ML estimates for known or invented materials (not calculations)

[ML-r2SCAN+rVV10] (30-2)-oriented LaNbO₄ surface (space group P2₁/c): ionization energy = 6.83 eV
[ML-r2SCAN+rVV10] (20-1)-oriented Si₃Se₄ surface (space group C2/m): ionization energy = 4.97 eV
[ML-DFT (r2SCAN)] Al2TiO5 (space group Cmcm), (100) surface: ionization energy = 6.79 eV
[ML-r2SCAN+rVV10] (012)-oriented InKCuVS₄ surface (space group P2/c): ionization energy = 4.48 eV